# Predictions of a model fitted to DFT for materials that may not exist

With ML-r2SCAN+rVV10, we obtain for TaMo4AgSe12 in P-6 a predicted band gap of 0.53 eV.